Compound & Space group & Functional & Interband contribution to ε2 at 5 eV \\
\hline
VPd5In & P4/mmm & ML-r²SCAN & 5.73 \\
Sc2NbRu5Si2 & P4/mbm & ML-r²SCAN & 12.2 \\
tetragonal YPt5Mn & P4/mmm & ML-r²SCAN & 8.07 \\
Ba2Te5Pt4 & P3 & ML-r²SCAN & 7.28 \\
tetragonal TiIr4Zn2Ga & P4/mmm & ML-r²SCAN & 9.5 \\
hexagonal SrMn3Zn2 & P6/mmm & ML-r²SCAN & 5.50 \\
orthorhombic Sc2Nb3Si3 & Amm2 & ML-r²SCAN & 10.0 \\
tetragonal MnIr2AgN & P4/mmm & ML-r²SCAN & 7.56 \\
rhombohedral SrZrScCoNi4 & R3m & ML-r²SCAN & 6.65 \\
monoclinic Bi4As3Te & Pm & ML-r²SCAN+rVV10 & 2.32 \\
SrLaRh5Ni2 & P-3m1 & ML-r²SCAN & 6.47 \\
monoclinic Fe2V3C & Cm & ML-r²SCAN & 10.1 \\